Estimated by a model fitted to DFT

surrogate HSE06 run on monoclinic HfO2 (space group P21/c), La on Hf's site next to interstitial Cr finished: binding energy (positive if they attract) (between neutral defects) = 3.61 eV
surrogate r²SCAN run on monoclinic Al2O3 (space group C2/m, monoclinic), Bi interstitial migration, θ-phase, charge state -1 finished: migration barrier = 0.69 eV
ML-HSE06 run on 4H-SiC (space group P63mc), Be on Si's site next to Mg on C's site finished: binding energy (positive if they attract) (Be_Si(-2) + Mg_C(-1) → Be_Si–Mg_C(-3)) = 0.01 eV